A machine-learned model estimated all of the following values to approximate the stated functional; they are not calculations or measurements. Some random noise has been added.

If you need the complex binding energy (energy cost of separating the pair) for neutral pair from neutral constituents for the (Cl_{Ge}–Ta_{Ge}) defect complex in α-Ge, ML-predicted HSE06 gives 1.72 eV.
Density functional theory with ML-predicted HSE06 puts the pair binding energy (> 0 is attractive) for neutral defects for the carbon–strontium complex (C<sub>O</sub>–Sr<sub>Ga</sub>) in monoclinic Ga<sub>2</sub>O<sub>3</sub> at 1.1 eV.
According to ML-predicted r2SCAN, the bulk-to-interface transfer energy (dopant energy at the best interface site minus that in the semiconductor) for an interstitial platinum atom at an interface site in the tungsten/germanium(001) stack (remark: an idealized interface) equals about -2.22 eV.
For the binding energy (positive if they attract) (between neutral defects) for Br on P's site next to interstitial Co in zinc-blende GaP (F-43m), the ML-predicted HSE06 value is about 0.7 eV.
Going by ML-predicted HSE06, the binding energy (positive if they attract) (between neutral defects) for Nb on Ge's site next to interstitial Ni in rutile GeO2 (P42/mnm) should be 0.4 eV.
With ML-predicted r2SCAN, the work of adhesion (energy per area to part the interface into relaxed surfaces, leaving the impurity where the energy is lower) for an overlayer of lead(001) on B-terminated aluminium diboride-structured niobium diboride (0001) with 0.75 ML of magnesium at the buried interface (remark: not checked against measurements) is 0.9 J/m².
Evaluating the binding energy of the complex (neutral defects, positive = bound) for the Ca–Zr complex (Ca_{Ti}–Zr_{i}) in anatase TiO2 with ML-predicted HSE06 gives 5.3 eV.
